Neural-network predictions for known or invented materials (not first-principles results):

ML-r²SCAN+rVV10 run on orthorhombic barium orthothiosilicate (Ba2SiS4) (Pnma) finished: electron density-of-states effective mass = 1.07 m_e
ML-r2SCAN run on TlPuCl4 (P4/mmm) finished: electron density-of-states effective mass = 11.6 m_e